Estimated by a model fitted to DFT

formula & space group & system & method & remark & result \\
\hline
monoclinic gallium(III) oxide & - & Be-K pair (Be$_\text{Ga}$–K$_\text{Ga}$) & estimated HSE06 & - & E$_{bind}$ (positive means attraction) for (Be$_\text{Ga}$-K$_\text{Ga}$)[0] formed from Be$_\text{Ga}$[0] + K$_\text{Ga}$[0] 1.48 eV \\
wurtzite gallium(III) nitride & No. 186 & Hf-vacancy pair (Hf$_\text{Ga}$–V$_\text{Ga}$) & ML-HSE06 & shallow levels aren't counted & donor level (+1/0) below E$_c$ 2.41 eV \\
zincblende gallium(III) arsenide & - & Pd hopping between interstitial positions, singly positive & ML-r2SCAN & - & migration barrier 0.27 eV \\
HZO & No. 7 & N-P pair (N$_\text{O}$–P$_\text{Zr}$), ordered alloy & ML-HSE06 & shallow levels aren't counted & transition level (+4/+2) above E$_v$ 1.91 eV \\
wurtzite aluminum nitride & No. 186 & Ba-C pair (Ba$_\text{Al}$–C$_\text{N}$) & surrogate HSE06 & - & E$_{bind}$ (positive means attraction) for Fermi level in the middle of the gap -0.1 eV \\
germanium-I & - & Ag-Cu pair (Ag$_\text{Ge}$–Cu$_\text{Ge}$) & ML-HSE06 & shallow levels aren't counted & double acceptor level (-1/-2) above E$_v$ 0.49 eV \\
ordered zincblende SiGe & - & Al hopping between interstitial positions, net charge 0 & estimated r2SCAN & - & migration barrier 1.49 eV \\
polar orthorhombic hafnia & - & Mn hopping between interstitial positions, doubly positive & ML-estimated HSE06 & - & migration barrier 2.82 eV \\
baddeleyite (zirconium dioxide) & - & C-N pair (C$_\text{O}$–N$_\text{i}$) & ML-predicted HSE06 & shallow levels aren't counted & transition level (+7/+5) above E$_v$ 0.97 eV \\
wurtzite ZnO & P63mc & B on Zn's site next to interstitial Co & ML-predicted HSE06 & - & E$_{bind}$ (positive means attraction) for (B$_\text{Zn}$-Co$_\text{i}$)[+3] formed from B$_\text{Zn}$[+1] + Co$_\text{i}$[+2] -0.37 eV \\
corundum aluminum oxide & - & P hopping between interstitial positions, singly positive & ML-predicted HSE06 & - & migration barrier 2.03 eV \\
zincblende indium(III) phosphide & - & Nb-Se pair (Nb$_\text{In}$–Se$_\text{P}$) & ML-estimated HSE06 & shallow levels aren't counted & triple donor level (+3/+2) above E$_v$ 0.18 eV \\